Machine-learning estimates, not calculations

compound	space group	case	theory	remark	result
wurtzite ZnO	P63mc, no. 186	complex of interstitial C and a F substitutional on O	ML-estimated DFT-HSE06	shallow levels aren't counted	(3+/2+) charge transition level above the VBM 0.48 eV
ZnTe	F-43m	Si on Zn's site next to interstitial Li	ML-estimated DFT-HSE06	shallow levels aren't counted	(3+/+) charge transition level above the VBM 0.77 eV
tetragonal TiSrO3	I4/mcm, no. 140	complex of a Zn substitutional on Sr and a Fe substitutional on Ti	ML-estimated DFT-HSE06	shallow levels aren't counted	(+/0) charge transition level above the VBM 0.9 eV
diamond cubic Si	Fd-3m, no. 227	complex of interstitial Na and interstitial Cr	ML-predicted DFT-HSE06	shallow levels aren't counted	(2+/+) charge transition level above the VBM 0.66 eV
monoclinic ZrO2	P21/c, no. 14	complex of a Sn substitutional on Zr and a P substitutional on O	ML-estimated DFT-HSE06	shallow levels aren't counted	(7+/5+) charge transition level above the VBM 1.15 eV
HfSiO4	I41/amd, no. 141	complex of a P substitutional on Si and a Ba substitutional on Hf	estimated DFT-HSE06	shallow levels aren't counted	(2+/+) charge transition level above the VBM 0.22 eV
Si2N2O	Cmc21	I on O's site next to interstitial Be	ML-DFT-HSE06	shallow levels aren't counted	(3+/+) charge transition level above the VBM 2.74 eV
bixbyite In2O3	-	complex of interstitial Cr and an O monovacancy	ML-DFT-HSE06	shallow levels aren't counted	(4+/3+) charge transition level above the VBM 1.39 eV
α-Al2O3	-	complex of a Sn substitutional on Al and a S substitutional on O	ML-predicted DFT-HSE06	shallow levels aren't counted	(5+/3+) charge transition level above the VBM 0.09 eV
4H-SiC	P63mc, no. 186	complex of a C interstitial and a Ga substitutional on C	estimated DFT-HSE06	shallow levels aren't counted	(3+/2+) charge transition level above the VBM 0.66 eV
HfO2	Pca21, no. 29	complex of a Mn substitutional on Hf and a F substitutional on O	surrogate DFT-HSE06	shallow levels aren't counted	acceptor ionization energy (0/-) 2.85 eV
HfZrO4	Pc	Ag on Hf's site next to Mg on Zr's site, an ordered alloy	ML-estimated DFT-HSE06	shallow levels aren't counted	(2-/3-) charge transition level above the VBM 1.59 eV
wurtzite AlN	P63mc, no. 186	complex of a Sn substitutional on Al and a S substitutional on N	estimated DFT-HSE06	shallow levels aren't counted	(2+/0) charge transition level above the VBM 3.56 eV
wurtzite GaN	P63mc	Al on Ga's site next to Sr on Ga's site	ML-DFT-HSE06	shallow levels aren't counted	(+/0) charge transition level above the VBM 0.25 eV
α-quartz SiO2	P3221, no. 154	complex of interstitial Na and a Li substitutional on Si	estimated DFT-HSE06	shallow levels aren't counted	(2+/+) charge transition level above the VBM 0.22 eV
ZnGaInO4	P2/m, no. 10	complex of a W substitutional on In and a F substitutional on O, ordered alloy	surrogate DFT-HSE06	shallow levels aren't counted	(3+/2+) charge transition level above the VBM 2.33 eV
beta-Si3N4	P63/m	I on N's site next to Ti on Si's site	ML-DFT-HSE06	shallow levels aren't counted	(-/2-) charge transition level above the VBM 5.09 eV
zinc-blende ZnSe	F-43m, no. 216	complex of a N substitutional on Se and a Fe substitutional on Zn	surrogate DFT-HSE06	shallow levels aren't counted	acceptor ionization energy (0/-) 0.84 eV
β-Ga2O3	-	complex of interstitial Be and a C substitutional on O	ML-DFT-HSE06	shallow levels aren't counted	(2+/0) charge transition level above the VBM 2.44 eV
cubic Sc2O3	-	complex of a Lu substitutional on Sc and a C substitutional on O	estimated DFT-HSE06	shallow levels aren't counted	(2+/+) charge transition level above the VBM 2.91 eV
cubic GaAs	-	complex of interstitial Ni and a Cl substitutional on As	surrogate DFT-HSE06	shallow levels aren't counted	(2+/0) charge transition level above the VBM 0.89 eV
2H-WSe2	P63/mmc, no. 194	complex of interstitial C and a Ga substitutional on W	ML-predicted DFT-HSE06	shallow levels aren't counted	acceptor ionization energy (0/-) 0.52 eV
fluorite CaF2	-	complex of interstitial K and interstitial Cu	surrogate DFT-HSE06	shallow levels aren't counted	(2+/0) charge transition level above the VBM 7.23 eV
zinc-blende ZnS	F-43m	Te on S's site next to W on Zn's site	estimated DFT-HSE06	shallow levels aren't counted	(2+/+) charge transition level above the VBM 1.52 eV